{"compound": "La2VCo3", "space_group": "P63/mmc, #194", "method": "ML-r2SCAN", "C_abs/V of a small sphere in water (400–700 nm) [μm²/μm³]": 9.9}
{"compound": "Ho7Rh3", "space_group": "P63mc, #186", "method": "ML-r2SCAN", "C_abs/V of a small sphere in water (400–700 nm) [μm²/μm³]": 16.7}
{"compound": "LaY7Ni2Pd14Au12", "space_group": "C2/m, #12", "method": "ML-r2SCAN", "C_abs/V of a small sphere in water (400–700 nm) [μm²/μm³]": 17.1}
{"compound": "IrFe2Si4", "space_group": "Immm, #71", "method": "ML-r2SCAN", "C_abs/V of a small sphere in water (400–700 nm) [μm²/μm³]": 12.1}
{"compound": "MgRh6Ge3Si", "space_group": "P-6m2", "method": "ML-r2SCAN", "C_abs/V of a small sphere in water (400–700 nm) [μm²/μm³]": 14.7}
{"compound": "SrMgNi2Ge2", "space_group": "P-3m1", "method": "ML-r2SCAN", "C_abs/V of a small sphere in water (400–700 nm) [μm²/μm³]": 25.1}
{"compound": "Ca2Ru2P2N", "space_group": "C2/m", "method": "ML-r2SCAN", "C_abs/V of a small sphere in water (400–700 nm) [μm²/μm³]": 17.6}
{"compound": "Ba3La3Hf4Sn4", "space_group": "P21/c, #14", "method": "ML-r2SCAN", "C_abs/V of a small sphere in water (400–700 nm) [μm²/μm³]": 15.9}
{"compound": "Zr4Co4Sn7", "space_group": "I4/mmm, #139", "method": "ML-r2SCAN", "C_abs/V of a small sphere in water (400–700 nm) [μm²/μm³]": 12.5}
{"compound": "Zr4Ga4Ni4Ag17Sn", "space_group": "P4/mmm", "method": "ML-r2SCAN", "C_abs/V of a small sphere in water (400–700 nm) [μm²/μm³]": 18.1}
{"compound": "Mg3AlSb3", "space_group": "Pnma", "method": "ML-r2SCAN+rVV10", "C_abs/V of a small sphere in water (400–700 nm) [μm²/μm³]": 5.96}
{"compound": "BaPt2B4", "space_group": "P42/mnm, #136", "method": "ML-r2SCAN", "C_abs/V of a small sphere in water (400–700 nm) [μm²/μm³]": 16.8}